Machine-learning estimates for known or invented materials:

Calculations on Ta2Co on Ge(111) with ML-r2SCAN with HSE06 band edges (remark: this method failed a lab check) yield an electron barrier height of 0.59 eV. Calculations on LaRu2/diamond (111) with ML-r2SCAN with HSE06 band edges (remark: this method failed a lab check) yield an electron barrier height of 3.96 eV. With ML-r2SCAN with HSE06 band edges, we obtain for YH2/AlN (0001) (remark: this method failed a lab check) an electron barrier height of 1.18 eV. Calculations on NbB/InGaAs2 (001) with ML-r2SCAN with HSE06 band edges (remark: this method failed a lab check) yield an electron barrier height of -0.01 eV. With ML-r2SCAN with HSE06 band edges, we obtain for Mg3La on BAs(001) (remark: this method failed a lab check) an electron barrier height of 1.12 eV. With ML-r2SCAN with HSE06 band edges, we obtain for PtTe2/GaN (0001) (remark: this method failed a lab check) an electron barrier height of 0.31 eV. With ML-r2SCAN with HSE06 band edges, we obtain for Ti2Ga3/4H-SiC (0001) (remark: this method failed a lab check) an electron barrier height of 0.98 eV. Calculations on CuAl/F-terminated diamond (001) with ML-r2SCAN with HSE06 band edges (remark: this method failed a lab check) yield an electron barrier height of 1.11 eV. Calculations on V3Pd/AlP (001) with ML-r2SCAN with HSE06 band edges (remark: this method failed a lab check) yield an electron barrier height of 0.67 eV. With ML-r2SCAN with HSE06 band edges, we obtain for PtSi/ZnO (0001) (remark: this method failed a lab check) an electron barrier height of -0.55 eV. With ML-r2SCAN with HSE06 band edges, we obtain for MgAu/AlN (000-1) (remark: this method failed a lab check) an electron barrier height of 2.46 eV. With ML-r2SCAN with HSE06 band edges, we obtain for ScAg on AlGaAs2(001) (remark: this method failed a lab check) an electron barrier height of 0.57 eV.